Estimates, from a fitted model

For each compound: ML-estimated effective mass of electrons [m_e]; ML-estimated bulk modulus [GPa]
CsHgSb = 0.084, 20.0
Cd₁.₃₇Hg₀.₀₈In₁.₁Sn₀.₄₅O₄ = 0.191, 162
MnP₂ (manganese diphosphide) = 1.32, 137
As₂Se₄Zn = 0.466, 25.0
Al₀.₈₃Ga₀.₁₇N = 0.340, 204
Pb₀.₇₂Sn₀.₂₈S = 0.165, 43.6